formula  symmetry  case  theory  electron affinity (EA) [eV]
Ba6Mn5O13  C2  (100) surface, from the bulk band edges  ML-HSE06  0.93
orthorhombic O₃SnSr(1 0 1) surface  Pnma  from the bulk band edges  ML-r2SCAN  2.84
monoclinic AlCs₃Se₃(0 1 0) surface  P2₁/c  from the bulk band edges  ML-r2SCAN  0.55
HgZn2SeS2  Cmc21  (100) surface, from the bulk band edges  ML-HSE06  4.43
MnMo2F12  P-1  (001) surface, from the bulk band edges  ML-HSE06  6.02
orthorhombic NaO₃(1 1 0) surface  Imm2  from the bulk band edges  ML-r2SCAN  3.90
monoclinic F₄O₂STe₃(1 0 1̄) surface  C2/m  from the bulk band edges  ML-r2SCAN+rVV10  3.89
rhombohedral O₁₂Ti₃Y₄(011̄2) surface  R3̄  from the bulk band edges  ML-r2SCAN  2.52
rhombohedral Cl₃Sb₂(011̄2) surface  R3̄  from the bulk band edges  ML-r2SCAN  4.46
monoclinic Ba₅Br₂O₁₂P₂Y₂(1 0 1̄) surface  P2₁  from the bulk band edges  ML-r2SCAN  0.15
Si2(CN2)N2  Cmc21  (010) surface, from the bulk band edges  ML-r2SCAN+rVV10  2.22
monoclinic CdGa₄O₇(1 0 0) surface  C2/c  from the bulk band edges  ML-HSE06  4.36
Al(NH3)Cl3  P-1  (011) surface, from the bulk band edges  ML-HSE06  1.74
monoclinic O₆Sc₂Zn₃(0 0 1) surface  P2₁/m  from the bulk band edges  ML-r2SCAN  3.25
trigonal Ca₂CdTe₃(0001) surface  P3̄m1  from the bulk band edges  ML-r2SCAN+rVV10  3.83
triclinic InO₃V(1 0 0) surface  P1̄  from the bulk band edges  ML-r2SCAN+U  3.69
tetragonal As₃Be₄K(0 0 1) surface  P4/mmm  from the bulk band edges  ML-r2SCAN  0.55
F₇GaMgNa₂ weberite(1 1 0) surface  -  from the bulk band edges  ML-HSE06  1.94
MgCd2Ge3P6  C2  (22-1) surface, from the bulk band edges  ML-r2SCAN+rVV10  3.84
trigonal Nb₂Ni₄O₉(101̄0) surface  P3̄c1  from the bulk band edges  ML-r2SCAN  3.52
monoclinic Al₃Te₅(1 0 3̄) surface  P2₁/c  from the bulk band edges  ML-r2SCAN  3.84
monoclinic InNaO₈W₂(1 1 0) surface  P2/c  from the bulk band edges  ML-HSE06  4.25
GeSiSe4  I-4  (110) surface, from the bulk band edges  ML-r2SCAN  4.39
monoclinic Al₁₀Ba₃O₂₀Ti(0 1 0) surface  C2/m  from the bulk band edges  ML-HSE06  2.41